Rough figures, taken from calculations and perturbed at random.

For an oxygen divacancy in wurtzite BeO, approximate PBE0 gives the transition level above valence band (+2/+1) as about 3.81 eV.
In the approximate PBE0 description of N at the O position next to Cu at an interstitial site in corundum (Al2O3) (remark: N_O–Cu_i(+5) may not be converged), the transition level above valence band (+5/+3) is 0.40 eV.
The transition level above valence band (0/-1) obtained with approximate PBE0 for Ga on Zr's site next to Sr on Zr's site in monoclinic ZrO2 (P21/c) (remark: the host may rearrange around Ga_Zr–Sr_Zr(0); the host may rearrange around Ga_Zr–Sr_Zr(-1)) is 1.36 eV.
If approximate HSE06 is used for O on P's site next to Se on P's site in zinc-blende InP (F-43m) (remark: the host may rearrange around O_P–Se_P(0)), the resulting transition level above valence band (+2/0) is about 0.9 eV.
For Mo at the In position next to a missing In atom in cubic In2O3 (remark: the host may rearrange around Mo_In–v_In(+3)), we find the approximate PBE0 transition level above valence band (+3/0) to be about 1.68 eV.
